Estimates for ideal, clean interfaces

Within ML-estimated r2SCAN+rVV10, Fe(110) on Li3PO4(010) (lithiophosphate structure) (remark: this method failed a lab check: a work of adhesion's change between two substrates) is found to have an ideal work of separation (W_sep) of 0.81 J/m2. Fd-3m SrPd2(111) on P42/mnm MnF2(100) was studied in ML-estimated r2SCAN+rVV10 (remark: this method failed a lab check: work of separation), where its separation work equals 1.19 J/m2. La(001)/molybdenum disilicide-structured WSi2(110) was studied in ML-estimated r2SCAN+rVV10 (remark: this method has passed no lab check, and failed one on pairs that react), where its ideal work of separation (W_sep) equals 2.71 J/m2. Within ML-estimated r2SCAN+rVV10, SrF2(110) (Fm-3m)/LaYO3(100) (Pnma) is found to have a separation work of 0.99 J/m2. Within ML-estimated r2SCAN+rVV10, ScAl3(111) (Pm-3m)/BaNbO3(100) (Pm-3m) is found to have a separation work of 1.77 J/m2. Within ML-estimated r2SCAN+rVV10, ScB12(110) (Fm-3m)/Tl(0001) (P6_3/mmc) is found to have a separation work of 1.55 J/m2. Within ML-estimated r2SCAN+rVV10, Pnma SrRuO3(010) on Pm-3m VRh3(110) is found to have a separation work of 4 J/m2. ZrRu(110) (Pm-3m)/TmTl(111) (Pm-3m) was studied in ML-estimated r2SCAN+rVV10, where its separation work equals 2.78 J/m2. Within ML-estimated r2SCAN+rVV10, I4/mmm Pa(110) on Pm-3m MgPd(110) is found to have a separation work of 2.84 J/m2. Ir(111) (Fm-3m)/SrO(100) (Fm-3m) was studied in ML-estimated r2SCAN+rVV10 (remark: this method failed a lab check: work of separation), where its separation work equals 1.11 J/m2. Within ML-estimated r2SCAN+rVV10, Fdd2 Ag2O3(010) on P63/mmc InSe(0001) is found to have a separation work of 0.62 J/m2. Within ML-estimated r2SCAN+rVV10, TiN(001) on PbWO4(101) (scheelite structure) (remark: this method failed a lab check: a work of adhesion's change between two substrates) is found to have an ideal work of separation (W_sep) of 0.96 J/m2.